All results below come from a machine-learned surrogate that estimates what the named method would give; none is a calculation or measurement. Some random noise has been added.

Property: binding energy of the complex (neutral defects, isolated defects minus complex); system: a complex of platinum at an interstitial site and hydrogen substituting for oxygen in cassiterite (tin(IV) oxide); ML-HSE06 value: 3.7 eV.
Q: What is the ML-HSE06 binding energy (positive if they attract) (between neutral defects) for a vacancy of Ga next to interstitial F in zinc-blende GaSb (F-43m)? A: 1.3 eV.
The binding energy (energy released on pairing) for neutral pair from neutral constituents that ML-HSE06 assigns to Ga on a lattice site neighboring vanadium on a lattice site in cubic diamond (carbon) is 3.99 eV.
[ML-HSE06] The binding energy E_b (neutral defects, positive means attraction) for the As-As pair (As(F)–As(F)) in fluorite CaF₂ is about 3.66 eV.
